Surrogate-model predictions

| Formula | Theory | Work of separation [J/m2] |
|---|---|---|
| Cmcm ZrSi(010) on P42/mnm RuO2(100) | estimated r²SCAN+rVV10 | 3.4 |
| hexagonal Dy(0001) on top of orthorhombic BaAg<sub>2</sub>(112) | estimated r²SCAN+rVV10 | 1.84 |
| P-31m Ta2N(10-10) on Fm-3m AcH2(111) | estimated r²SCAN+rVV10 | 2.42 |
| orthorhombic NiB(110) on top of cubic Mo(111) | estimated r²SCAN+rVV10 | 4.94 |